Estimated by a model fitted to DFT

[surrogate r²SCAN+rVV10] Li(111) [Im-3m]/MgAl2Se4(0001) [R-3m] (remark: this method failed a lab check: work of separation): ideal work of separation = 0.5 J/m²
[surrogate r²SCAN+rVV10] TiSi(210) [Pnma]/TaSb2(10-1) [C2/m]: ideal work of separation = 1.3 J/m²